Task: estimate the ML-DFT (r2SCAN) result for amorphous Si0.37Ti0.33Ba0.3O1.7 (remark: a learned potential made the glass).
Answer: static dielectric constant 12.2

Task: estimate the ML-r2SCAN+rVV10 result for monolayer GaS on Sn(100).
Answer: unrelaxed work of separation 0.30 J/m²

Q: What does ML-r2SCAN+rVV10 give for monoclinic Mg6In32SiSnBi29 (C2, no. 5)?
A: The formation energy is -0.05 eV/atom.

Q: What does ML-r2SCAN with HSE06 band edges give for F on the Se site in cubic MgSe2 (Pa-3, no. 205) (optimal growth conditions for forming the defect) (remark: further charges may be stable)?
A: The formation energy with Fermi level in mid gap is 1.50 eV.

Task: estimate the ML-DFT (r2SCAN) result for tetragonal HfMn4Al8 (112) (I4/mmm, no. 139).
Answer: work function 4.26 eV

Q: What does ML-hybrid DFT (HSE06) give for triclinic C2H5CdN3O5S (P-1, no. 2) (remark: without LO-TO splitting)?
A: The highest zone-center phonon is 3601 cm-1.

Q: What does ML-r2SCAN with HSE06 band edges give for HfIr3/c-BN(001) (remark: this method failed a lab check)?
A: The electron barrier is 3.63 eV.

Q: What does ML-DFT (r2SCAN) give for C49-TiSi2/AlN(0001)?
A: The interface energy is 2.02 J/m².

Task: estimate the ML-r2SCAN+rVV10 result for hexagonal Li8Bi8PPt4S3 (P63/mmc, no. 194).
Answer: bulk modulus 57 GPa

Task: estimate the ML-DFT (r2SCAN) result for orthorhombic ZnBeS2 (Pmn21, no. 31).
Answer: predicted band gap 3.44 eV

Q: What does ML-DFT (r2SCAN) give for monoclinic Li3PSe2S2 (Pc, no. 7)?
A: The predicted band gap is 2.36 eV.

Q: What does ML-DFT (r2SCAN) give for Hf4NbTcGeB9 (P-6m2)?
A: The predicted band gap is 0.00 eV.

Q: What does ML-r2SCAN+rVV10 give for amorphous Sb0.51Ge0.26Se0.23 (remark: a learned potential made the glass)?
A: The Young's modulus is 34.2 GPa.

Q: What does ML-DFT (r2SCAN) give for tetragonal Pu2Pd2In (P4/mbm, no. 127)?
A: The resistivity at 300 K is 79 μΩ cm.

Q: What does ML-DFT (r2SCAN) give for tetragonal CaAu3Ge (P4/nmm, no. 129)?
A: The shear modulus is 19.7 GPa.

Task: estimate the ML-DFT (r2SCAN) result for monoclinic Mg4Ti6Zn3Rh34Au25 (P21/m, no. 11).
Answer: formation energy -0.34 eV/atom